Estimates, from a fitted model

Columns: ML-estimated volume per atom [Å³]; ML-estimated enthalpy of formation ΔH_f [eV per atom]
MgAs4O6Cl10: 23.3 -1.14
titanium tantalum silicide TiTa2Si2: 15.37 -0.71
rubidium strontium oxide Rb2Sr2O3: 21.7 -2.25
ClF: 20.0 -0.50
CsS4H2C4Br3: 22.3 -0.11
magnesium titanium manganese oxide MgTi0.99Mn0.01O3: 10.19 -3.27
Te3P6SeO23: 13.23 -1.87
K3NdAs2Se8: 30.5 -0.95
RbAlP2O7: 13.30 -2.80
calcium vanadium molybdenum oxide Ca2V2MoO10: 12.70 -2.68
Sc2Te2S2O13: 13.86 -2.06
Rb5Zn6B3P6O28: 13.89 -2.47
niobium copper germanide Nb5Cu4Ge4 (I4/m, tetragonal): 15.03 -0.34
LiHf3RhS2O14: 13.11 -2.49
scandium manganese tin silicide Sc3Mn3Sn7Si5: 18.33 -0.36
Mn2Cu3SbO6: 12.54 -1.42
K2MnH2I2O8F2 (P-1, triclinic): 14.46 -1.31
H5Br2N5: 12.74 0.10
Li2Te0.95S0.05O4: 10.84 -1.83
Na2Zn2Ge4O11: 12.18 -1.99
TbMgPd: 21.7 -0.69
RbTmSe2: 29.5 -1.96
AgEuAsS3: 22.9 -0.94
C2H7O5ClSe: 10.38 -0.75
potassium cesium tungsten oxide K3CsW2O8: 19.48 -2.35
LiBaAlTe3: 31.8 -1.26
KAsS2: 27.6 -0.73
barium lithium silicide Ba5Li2Si12: 25.2 -0.41
YbCd4B3Se10: 23.7 -0.67
europium zinc phosphide EuZnP2: 21.3 -0.92
beryllium phosphide Be22P: 8.48 -0.07
aluminum cobalt oxide AlCo6O6: 9.88 -1.53